Surrogate-model predictions

Within surrogate r²SCAN+rVV10, Hf5Si3(10-10) on Ni3S2(01-12) is found to have a work per unit area to separate the interface into two free surfaces of 4.1 J/m².
Within surrogate r²SCAN+rVV10, Pm-3m NdCd(111) on P63/mmc Nb2AlC(0001) is found to have a work per unit area to separate the interface into two free surfaces of 3.22 J/m².
Pt(001) deposited on Ta2O5(111) was studied in surrogate r²SCAN+rVV10 (remark: this method failed a lab check: a work of adhesion's change between two substrates), where its reversible work per unit area to separate the interface into two free surfaces equals 1.03 J/m².
Within surrogate r²SCAN+rVV10, Fm-3m Al(100) on Fd-3m Si(111) (remark: this method failed a lab check: work of separation) is found to have a work per unit area to separate the interface into two free surfaces of 2.19 J/m².
Within surrogate r²SCAN+rVV10, SrNbO3(100) on YSi(111) is found to have a work per unit area to separate the interface into two free surfaces of 1.71 J/m².
Au(111) on Ar(110) was studied in surrogate r²SCAN+rVV10 (remark: this method failed a lab check: work of separation), where its work per unit area to separate the interface into two free surfaces equals 0.23 J/m².
Within surrogate r²SCAN+rVV10, PdCoO2(0001) on CaTiO3(001) (remark: this method failed a lab check: work of separation) is found to have a work per unit area to separate the interface into two free surfaces of 1.9 J/m².
Within surrogate r²SCAN+rVV10, NiGe(011) on Mo2N(001) is found to have a work per unit area to separate the interface into two free surfaces of 2.49 J/m².
ScAl3(110) on CoGe(100) was studied in surrogate r²SCAN+rVV10, where its work per unit area to separate the interface into two free surfaces equals 2.9 J/m².
NiSi(001) on ZnSiN2(010) was studied in surrogate r²SCAN+rVV10 (remark: this method failed a lab check: work of separation), where its work per unit area to separate the interface into two free surfaces equals 2.68 J/m².
Within surrogate r²SCAN+rVV10, TiH2(112) on Ta2Se(001) is found to have a work per unit area to separate the interface into two free surfaces of 1 J/m².
Within surrogate r²SCAN+rVV10, P4/mmm Ba2Nb5O9(001) on Pm-3m PrMg(100) is found to have a work per unit area to separate the interface into two free surfaces of 1.99 J/m².
Dy(10-11) on bcc W(110) was studied in surrogate r²SCAN+rVV10, where its work per unit area to separate the interface into two free surfaces equals 3.58 J/m².
Al(100) on Si3Ge(110) [diamond structure (100)] was studied in surrogate r²SCAN+rVV10 (remark: this method failed a lab check: work of separation), where its work per unit area to separate the interface into two free surfaces equals 1.91 J/m².
Within surrogate r²SCAN+rVV10, P4/mmm TaRu(110) on Immm Nb3B4(001) is found to have a work per unit area to separate the interface into two free surfaces of 5.08 J/m².
Within surrogate r²SCAN+rVV10, MgSb2O6(100) on BaNiF6(11-20) is found to have a work per unit area to separate the interface into two free surfaces of 0.45 J/m².
Within surrogate r²SCAN+rVV10, Co2MnSi(111) on hexagonal NbN(10-10) is found to have a work per unit area to separate the interface into two free surfaces of 3.09 J/m².
Y2C(0001) on SrTe(100) was studied in surrogate r²SCAN+rVV10 (remark: this method failed a lab check: work of separation), where its work per unit area to separate the interface into two free surfaces equals 0.79 J/m².
P63/mmc Re(10-10) on P4/mmm CoPt(100) was studied in surrogate r²SCAN+rVV10, where its work per unit area to separate the interface into two free surfaces equals 4.77 J/m².
TaGe2(10-10) on Ge(110) was studied in surrogate r²SCAN+rVV10 (remark: this method failed a lab check: work of separation), where its work per unit area to separate the interface into two free surfaces equals 2.17 J/m².
Within surrogate r²SCAN+rVV10, TaAs2(20-1) on Sc2C(0001) is found to have a work per unit area to separate the interface into two free surfaces of 3.42 J/m².
P4/mbm Nb3B2(100) on P42/mnm IrO2(100) was studied in surrogate r²SCAN+rVV10, where its work per unit area to separate the interface into two free surfaces equals 4.68 J/m².
Fm-3m MgO(100) on Fm-3m K2Te(111) was studied in surrogate r²SCAN+rVV10, where its work per unit area to separate the interface into two free surfaces equals 0.28 J/m².
P63/mmc NiSb(10-10) on P-421c Pd4Se(100) was studied in surrogate r²SCAN+rVV10, where its work per unit area to separate the interface into two free surfaces equals 2.93 J/m².
ScGe(010) on TaMoN(001) was studied in surrogate r²SCAN+rVV10, where its work per unit area to separate the interface into two free surfaces equals 1.65 J/m².
Within surrogate r²SCAN+rVV10, MoB2(10-14) on Pt2Si(100) is found to have a work per unit area to separate the interface into two free surfaces of 3.38 J/m².
Within surrogate r²SCAN+rVV10, NiSi(001) on RbAgO(110) (remark: this method failed a lab check: work of separation) is found to have a work per unit area to separate the interface into two free surfaces of 1.08 J/m².
Within surrogate r²SCAN+rVV10, Hf3Te2(001) on Ti3AlC2(0001) is found to have a work per unit area to separate the interface into two free surfaces of 2.24 J/m².
Within surrogate r²SCAN+rVV10, YRh2(100) on MgAu(100) is found to have a work per unit area to separate the interface into two free surfaces of 2.73 J/m².
Within surrogate r²SCAN+rVV10, ThRh3(100) on InOF(101) (remark: this method failed a lab check: work of separation) is found to have a work per unit area to separate the interface into two free surfaces of 2.06 J/m².
La(001) deposited on YTaO4(010) was studied in surrogate r²SCAN+rVV10 (remark: this method failed a lab check: a work of adhesion's change between two substrates), where its reversible work per unit area to separate the interface into two free surfaces equals 1.2 J/m².
Y(0001) deposited on Ru-ended RuSi(111) was studied in surrogate r²SCAN+rVV10 (remark: this method has passed no lab check, and failed one on pairs that react), where its reversible work per unit area to separate the interface into two free surfaces equals 3.92 J/m².